{"formula": "Co8Gd3Sn4 (11-20)", "sg": "P63mc", "xc": "ML-r2SCAN", "work function φ [eV]": 3.4}
{"formula": "Al2Ca5Sr2 (10-1)", "sg": "P1", "xc": "ML-r2SCAN", "work function φ [eV]": 2.7}
{"formula": "NbS6Ta2 (101)", "sg": "Cmcm", "xc": "ML-r2SCAN+D4", "work function φ [eV]": 5.6}
{"formula": "MoN4Sc2Ti (10-1)", "sg": "P-1", "xc": "ML-r2SCAN", "work function φ [eV]": 2.4}
{"formula": "Ag2Ti (213)", "sg": "Imma", "xc": "ML-r2SCAN", "work function φ [eV]": 4.1}
{"formula": "Mg2N6ScTi2V (11-20)", "sg": "P3m1", "xc": "ML-r2SCAN", "work function φ [eV]": 3.4}
{"formula": "ordered TmSn0.5Ge0.5 (101)", "sg": "I41/amd", "xc": "ML-r2SCAN+rVV10", "work function φ [eV]": 3.7}
{"formula": "Ti2GeSi3", "sg": "Pmma", "case": "(410) surface", "xc": "ML-PBEsol", "work function φ [eV]": 4.4}